| Compound | Symmetry | Method | Remark | Minimum lattice thermal conductivity κ_min [W/m·K] |
|---|---|---|---|---|
| Si3As2S3 | Fm-3m, No. 225 | ML-r2SCAN+rVV10 | - | 0.86 |
| Mg2Cu2Au | Immm, No. 71 | ML-DFT-r2SCAN | probably metallic, and in good metals electrons carry most of the heat | 0.719 |
| Ca3TiTa3N8 | C2/m, No. 12 | ML-DFT-r2SCAN | probably metallic, and in good metals electrons carry most of the heat | 1.65 |
| FeNi6Si | F-43m, No. 216 | ML-DFT-r2SCAN | probably metallic, and in good metals electrons carry most of the heat | 1.47 |
| BaMg2Ag | Cmcm, No. 63 | ML-DFT-r2SCAN | probably metallic, and in good metals electrons carry most of the heat | 0.427 |
| LiAl(CN2)2 | Pbcn, No. 60 | ML-DFT-r2SCAN | - | 2.14 |
| Ca3NF3 | Pm-3m, No. 221 | ML-DFT-r2SCAN | - | 1.44 |
| YAu2In2 | Pnma, No. 62 | ML-DFT-r2SCAN | probably metallic, and in good metals electrons carry most of the heat | 0.470 |
| Cu5TaMn2 | P-4m2 | ML-DFT-r2SCAN | probably metallic, and in good metals electrons carry most of the heat | 0.92 |
| Li6OBr4 | R-3c, No. 167 | ML-r2SCAN+rVV10 | - | 0.725 |
| CaNi2Cu3 | P6/mmm | ML-DFT-r2SCAN | probably metallic, and in good metals electrons carry most of the heat | 1.06 |
| Ni3Pd5Te | C2/m, No. 12 | ML-DFT-r2SCAN | probably metallic, and in good metals electrons carry most of the heat | 0.801 |
| Pr2GeSb | Cmcm, No. 63 | ML-r2SCAN+rVV10 | probably metallic, and in good metals electrons carry most of the heat | 0.506 |
| ZnZrRh2 | Fm-3m, No. 225 | ML-DFT-r2SCAN | probably metallic, and in good metals electrons carry most of the heat | 0.97 |
| AgAl6 | P4/nbm, No. 125 | ML-DFT-r2SCAN | probably metallic, and in good metals electrons carry most of the heat | 1.00 |
| BaMgNi(PO4)2 | P-1, No. 2 | ML-r2SCAN+U | - | 1.23 |
| Pd2AgB | R3m | ML-DFT-r2SCAN | probably metallic, and in good metals electrons carry most of the heat | 0.828 |
| SrCaGaGeN | P2_1/m, No. 11 | ML-DFT-r2SCAN | - | 0.785 |
| GaZrNaO6 | Pc | ML-r2SCAN+U | - | 1.38 |
| Sc2BeS4 | Fd-3m, No. 227 | ML-r2SCAN+rVV10 | - | 1.18 |
| InRu2O6 | P2_1/m, No. 11 | ML-DFT-r2SCAN | probably metallic, and in good metals electrons carry most of the heat | 1.50 |
| NiCd2As2 | P-3m1, No. 164 | ML-r2SCAN+rVV10 | probably metallic, and in good metals electrons carry most of the heat | 0.572 |
| LaNiRhSnSb | P4/nmm | ML-DFT-r2SCAN | probably metallic, and in good metals electrons carry most of the heat | 0.650 |
| SrY3Ni4B7Rh15 | P-4, No. 81 | ML-DFT-r2SCAN | probably metallic, and in good metals electrons carry most of the heat | 1.19 |